Estimates for ideal, clean interfaces

[ML-predicted r2SCAN+rVV10] Fm-3m Pd(100) on Im-3m Ta(110): ideal work of separation = 5.8 J m-2
[ML-predicted r2SCAN+rVV10] Li2O(111)/Fe(110) interface (remark: this method failed a lab check: a work of adhesion's change between two substrates): ideal work of separation = 0.77 J m-2
[ML-predicted r2SCAN+rVV10] ReB2(10−10)/Ca(001) interface (remark: this method has passed no lab check, and failed one on pairs that react): ideal work of separation = 2.9 J m-2
[ML-predicted r2SCAN+rVV10] film of Pt3Ge(211) (I4/mcm) on VB2(10-11) (P6/mmm): ideal work of separation = 3.04 J m-2
[ML-predicted r2SCAN+rVV10] film of Nb2Se3(10-1) (P2_1/m) on CrSBr(001) (Pmmn) (remark: this method failed a lab check: work of separation): ideal work of separation = 0.26 J m-2
[ML-predicted r2SCAN+rVV10] film of Au(100) (Fm-3m) on LaAsTe(001) (Pnma) (remark: this method failed a lab check: work of separation): ideal work of separation = 1.46 J m-2
[ML-predicted r2SCAN+rVV10] film of RuO2(100) (P4_2/mnm) on CoSi2(111) (Fm-3m): ideal work of separation = 2.91 J m-2
[ML-predicted r2SCAN+rVV10] film of W(100) (Im-3m) on SnSe(010) (Cmcm) (remark: this method failed a lab check: work of separation): ideal work of separation = 2.84 J m-2
[ML-predicted r2SCAN+rVV10] film of NbPd3(001) (I4/mmm) on CuGaS2(110) (I-42d) (remark: this method failed a lab check: work of separation): ideal work of separation = 2.27 J m-2
[ML-predicted r2SCAN+rVV10] film of NbIr3(100) (Pm-3m) on YRh2(111) (Fd-3m): ideal work of separation = 4.53 J m-2
[ML-predicted r2SCAN+rVV10] film of Sb2Te(0001) (P-3m1) on PbTi3O7(101) (P2_1/m) (remark: this method failed a lab check: work of separation): ideal work of separation = 0.33 J m-2
[ML-predicted r2SCAN+rVV10] VSi-terminated V3Si(001)/Ta(110) interface (remark: this method has passed no lab check, and failed one on pairs that react): ideal work of separation = 4.9 J m-2
[ML-predicted r2SCAN+rVV10] film of KSmS2(0001) (R-3m) on Rb2PtS2(011) (Immm): ideal work of separation = 0.5 J m-2
[ML-predicted r2SCAN+rVV10] film of La2TiO5(100) (Pnma) on CsAgO(110) (I4/m): ideal work of separation = 0.87 J m-2
[ML-predicted r2SCAN+rVV10] F-43m AlAs(100) on Pnma Sr2Ge(001): ideal work of separation = 1.49 J m-2
[ML-predicted r2SCAN+rVV10] Pnma Li3PO4(100) on I41/amd GdVO4(110): ideal work of separation = 0.64 J m-2
[ML-predicted r2SCAN+rVV10] I4/mmm WSi2(101) on P6322 Ni3N(10-11): ideal work of separation = 5.31 J m-2
[ML-predicted r2SCAN+rVV10] I-42d MgSiAs2(110) on R-3 TiNb3O6(10-11): ideal work of separation = 1.09 J m-2
[ML-predicted r2SCAN+rVV10] film of NiSi2(111) (Fm-3m) on SrMg(111) (Pm-3m): ideal work of separation = 2.15 J m-2
[ML-predicted r2SCAN+rVV10] film of ZrRu(100) (Pm-3m) on TiB(101) (Pnma): ideal work of separation = 5.17 J m-2
[ML-predicted r2SCAN+rVV10] film of NbB(001) (Cmcm) on Cr2AlC(0001) (P6_3/mmc): ideal work of separation = 4.67 J m-2
[ML-predicted r2SCAN+rVV10] P63/mmc Zr(10-10) on Cmcm ZrSi2(001): ideal work of separation = 3.43 J m-2
[ML-predicted r2SCAN+rVV10] Fm-3m Ag(110) on P-3m1 Nd2O2Se(0001) (remark: this method failed a lab check: work of separation): ideal work of separation = 0.86 J m-2
[ML-predicted r2SCAN+rVV10] film of NiSb(0001) (P6_3/mmc) on LaB6(111) (Pm-3m): ideal work of separation = 2.64 J m-2
[ML-predicted r2SCAN+rVV10] Pnma PdGe(011) on R-3m PtCoO2(0001): ideal work of separation = 4.13 J m-2
[ML-predicted r2SCAN+rVV10] film of Ta2N(10-10) (P-31m) on LaAlO3(10-14) (R-3c) (remark: this method failed a lab check: work of separation): ideal work of separation = 1.9 J m-2
[ML-predicted r2SCAN+rVV10] film of BaPbO3(121) (Imma) on CsCl(110) (Pm-3m): ideal work of separation = 0.52 J m-2
[ML-predicted r2SCAN+rVV10] film of V3Si(100) (Pm-3n) on Pd3S(111) (Cmcm): ideal work of separation = 4.35 J m-2
[ML-predicted r2SCAN+rVV10] film of CuAl2(110) (I4/mcm) on Sb2Te3(0001) (R-3m) (remark: this method failed a lab check: work of separation): ideal work of separation = 0.65 J m-2
[ML-predicted r2SCAN+rVV10] film of Ni2Si(100) (Pnma) on HfSiS(001) (P4/nmm): ideal work of separation = 1.73 J m-2
[ML-predicted r2SCAN+rVV10] film of BaO(100) (Fm-3m) on Pr2O2Te(101) (I4/mmm): ideal work of separation = 0.9 J m-2
[ML-predicted r2SCAN+rVV10] Ag(001) on Ga2O3(11−20) (corundum structure) (remark: this method failed a lab check: a work of adhesion's change between two substrates): ideal work of separation = 1.09 J m-2